These calculated values have been blurred a little, so none is exact

approximate r²SCAN predicts that diffusion of interstitial Mn in α-quartz GeO2 (q = +2, unpaired electrons: 5) has an E_mig along [0 0 1] of 0.2 eV.
approximate r²SCAN predicts that diffusion of interstitial Sb in 4H-SiC (q = +3) has a migration barrier in the (0 0 1) plane of 3.17 eV.
approximate r²SCAN gives diffusion of interstitial In in diamond-cubic C (q = +1) (remark: In r2SCAN a form with the displaced host atom further from the guest, or the host further rearranged, lies up to 0.6 eV below the lowest compact form; At the highest saddle the closed shell isn't the lowest electronic state; If the spin changes on the way, to 2 unpaired electrons, the barrier in r2SCAN could be as low as 4.68 eV; If the spin changes on the way, to 2 unpaired electrons, the barrier in HSE06 could be as low as 4.81 eV) an E_m (3D) of 4.86 eV.
approximate r²SCAN predicts that Zn migration by the interstitial mechanism in La2O3 in P-3m1 (hexagonal, charge 0) has a migration barrier in the (0 0 1) plane of 0.67 eV.
approximate r²SCAN gives Si migration by the interstitial mechanism in TiO2 in P42/mnm (rutile, charge +4) an E_mig along [0 0 1] of 0.37 eV.
approximate HSE06 predicts that diffusion of interstitial Ru in bixbyite In2O3 (q = +2) (remark: At the highest saddle the closed shell isn't the lowest electronic state; If the spin changes on the way, to 2 unpaired electrons, the barrier in r2SCAN could be as low as 2.16 eV) has an E_m (3D) of 2.98 eV.
approximate HSE06 predicts that diffusion of interstitial In in θ-Al2O3 (q = +3) (remark: The r2SCAN search in the smaller supercell gave a path whose top lies 0.5 eV above this path's highest saddle in that same cell; In r2SCAN a form with the displaced host atom further from the guest, or the host further rearranged, lies up to 0.5 eV below the lowest compact form; The r2SCAN search in 100 sites also met a path whose top is at only about 0.8 eV) has an E_mig along [0 1 0] of 0.96 eV.
approximate r²SCAN gives diffusion of interstitial vanadium in tetragonal SnO (q = +2, unpaired electrons: 3) a migration barrier in the (0 0 1) plane of 1.98 eV.
approximate HSE06 predicts that diffusion of interstitial Zr in zinc-blende BAs (q = 0) has an E_m (3D) of 2 eV.
approximate r²SCAN predicts that diffusion of interstitial Pt in zinc-blende GaSb (q = 0) has an E_m (3D) of 0.47 eV.
approximate r²SCAN predicts that diffusion of interstitial Cr in zinc-blende ZnTe (q = +1, unpaired electrons: 5) has an E_m (3D) of 0.14 eV.
approximate r²SCAN gives La migration by the interstitial mechanism in HfO2 in P21/c (monoclinic, charge +3) (remark: In r2SCAN a form with the displaced host atom further from the guest, or the host further rearranged, lies up to 0.1 eV below the lowest compact form) an E_mig along [1 1 0] of 1.8 eV.
approximate HSE06 predicts that diffusion of interstitial S in zinc-blende BN (q = 0) has an E_m (3D) of 4.6 eV.
approximate r²SCAN predicts that diffusion of interstitial Ge in cuprite Cu2O (q = 0) (remark: The lowest form's or the saddle's largest moves, in the smaller cell and then in HSE06, add up to over 0.8 Å, so HSE06's value is less sure) has an E_m (3D) of 1.15 eV.
approximate r²SCAN gives diffusion of interstitial Cl in diamond-cubic Si (q = +1) (remark: The program warned of excitonic_instability at the lowest form or on the highest hop, so an electronic state may not be the lowest; At the highest saddle the closed shell isn't the lowest electronic state) an E_m (3D) of 1.68 eV.
approximate r²SCAN gives migration of the Pt_Au–V_Au pair in fcc Au an E_m (3D) of 1.15 eV.
approximate r²SCAN gives migration of the Mn_Ti–V_Ti pair in rock-salt TiC (remark: The search reached its limit of time before it had tried every likely hop, so a lower path is likelier than usual; The C atoms round a vacancy of Ti can bond to each other in many ways, of which a search meets only some) an E_m (3D) of 6.45 eV.
approximate HSE06 predicts that diffusion of interstitial Br in rutile SnO2 (q = -1) (remark: In r2SCAN a form with the displaced host atom further from the guest, or the host further rearranged, lies up to 0.5 eV below the lowest compact form) has an E_mig along [0 0 1] of 0.26 eV.
approximate r²SCAN gives migration of the O_S–V_S pair in bulk 2H-MoS2 (q = 0) (remark: At the highest saddle the closed shell isn't the lowest electronic state; If the spin changes on the way, to 2 unpaired electrons, the barrier in r2SCAN could be as low as 2.74 eV; If the spin changes on the way, to 2 unpaired electrons, the barrier in HSE06 could be as low as 2.54 eV) a migration barrier in the (0 0 1) plane of 3.07 eV.
approximate r²SCAN predicts that Ti migration by the vacancy mechanism in Cu in Fm-3m (fcc, on Cu's site, paired with a vacancy of Cu) has an E_m (3D) of 0.48 eV.
approximate r²SCAN predicts that migration of the Ga_W–V_W pair in bcc W has an E_m (3D) of 2.55 eV.
approximate r²SCAN predicts that diffusion of interstitial Sn in zinc-blende ZnS (q = +2) (remark: In r2SCAN a form with the displaced host atom further from the guest, or the host further rearranged, lies up to 0.2 eV below the lowest compact form) has an E_m (3D) of 0.26 eV.
approximate HSE06 predicts that diffusion of interstitial Mo in zircon-type ZrSiO4 (q = +6) has an E_mig along [0 0 1] of 1.04 eV.
approximate r²SCAN gives Mg migration by the vacancy mechanism in Mo in Im-3m (bcc, on Mo's site, paired with a vacancy of Mo) an E_m (3D) of 1.44 eV.